Estimated by a model fitted to DFT

At the ML-predicted HSE06 level, iron substituting for zirconium next to a nickel atom at an interstitial site in monoclinic ZrO2 shows a binding energy (positive if they attract) (Fermi level at the conduction band's bottom) of 0.55 eV. At the ML-HSE06 level, gallium replacing a carbon atom paired with a sulfur atom occupying a carbon site in C in Fd-3m shows a binding energy in the neutral charge state of 4.12 eV.